Estimated by a model fitted to DFT

monoclinic HfO2, Y_Hf-Na_i complex by estimated HSE06 (remark: shallow levels aren't counted) → position of the -1/-2 level above the VBM 5.66 eV